Estimates, from a fitted model

Columns: ML-estimated enthalpy of formation from the elements [eV per atom]; ML-estimated highest zone-centre phonon frequency [wavenumbers]; ML-estimated bulk modulus [GPa]; ML-estimated melting temperature [K]
RbInGeSeBr4 -1.05, 240, 13, 661
Sc4AsSe3 -1.82, 270, 90, 2323
LaTm2Sn3Pd -0.89, 200, 75, 1655
BaZn -0.20, 94, 21, 877
Y0.1In0.9N -0.26, 630, 130, 1680
CuGe2 0.02, 250, 90, 744
Cr3GaN4 -0.68, 660, 230, 2101
NaH2BrO (space group Cmcm) -1.36, 2400, 21, 585
AlIn3Sb4 -0.18, 310, 49, 893
Ce2CoN3 (space group Immm) -1.41, 600, 170, 2035
Ba1.95Ca0.05Ge -0.57, 160, 25, 1238
Mn2Re -0.03, 290, 240, 1873
Pb2(SeO4)Cl2 -1.15, 840, 35, 830
K3TbSiBr10 -1.77, 370, 14, 785
LiAgO2 -0.90, 580, 69, 1028
MgSiI6 -0.69, 390, 13, 526
Ru0.4Rh0.6S1.9 -0.56, 430, 140, 1394
MoI5 -0.20, 260, 12, 567
CsBr3 (space group P21/c) -1.12, 240, 7.5, 509
Ga2Te -0.27, 210, 38, 777
AgAs6 0.06, 280, 42, 723
BaSe11 -0.33, 260, 17, 622
K2Si4S9 -1.08, 620, 22, 947
CsPrF4 -3.94, 390, 47, 1222
MgH4Br2O2 -1.36, 2800, 21, 561
SrCe0.93Y0.07O2.975 -3.54, 610, 110, 2180
Dy2O7Pb2 -2.34, 670, 170, 1845
lutetium oxyfluoride (space group R-3m) -4.18, 540, 150, 2402
Na2Te5 -0.43, 180, 17, 655
TbHg2 -0.53, 130, 72, 1379
FeBi 0.14, 200, 58, 1089
molybdenum monocarbide -0.19, 590, 350, 2913